Surrogate-model predictions

* calcium(111)/YbIn(100) junction: ML-predicted r2SCAN+rVV10 interface separation energy 1.89 J/m2
* Cmcm CaAg(111) on P63/mcm Ti5Si3(10-10): ML-predicted r2SCAN+rVV10 interface separation energy 2 J/m2
* Pd2B(110)/tetragonal lead titanate (100) junction: ML-predicted r2SCAN+rVV10 (remark: this method failed a lab check: work of separation) interface separation energy 1.19 J/m2
* F-43m NbFeSb(100) on I4/mmm Ba2ZrO4(001): ML-predicted r2SCAN+rVV10 interface separation energy 1.47 J/m2
* platinum(111)/niobium carbide (110) (rock salt structure): ML-predicted r2SCAN+rVV10 (remark: this method has passed no lab check, and failed one on pairs that react) work of interfacial separation per unit area 4.43 J/m2
* Pm-3n V3Ge(110) on P63/m Nb3S4(10-10): ML-predicted r2SCAN+rVV10 interface separation energy 3.24 J/m2
* HgIn(01-12)/Gd3NbO7(010) junction: ML-predicted r2SCAN+rVV10 (remark: this method failed a lab check: work of separation) interface separation energy 0.6 J/m2
* lead fluoride (111)/calcium selenide (100) junction: ML-predicted r2SCAN+rVV10 interface separation energy 0.68 J/m2
* copper indium sulfide (110)/KLaO2(10-14) junction: ML-predicted r2SCAN+rVV10 interface separation energy 0.75 J/m2
* P63mc MgTe(11-20) on I222 Ag2BaSnS4(100): ML-predicted r2SCAN+rVV10 interface separation energy 0.69 J/m2
* Zr2Ni(110)/hexagonal gallium nitride (10-10) junction: ML-predicted r2SCAN+rVV10 (remark: this method failed a lab check: work of separation) interface separation energy 3.14 J/m2
* Fm-3m Ac(111) on R-3m Bi(01-12): ML-predicted r2SCAN+rVV10 interface separation energy 1.8 J/m2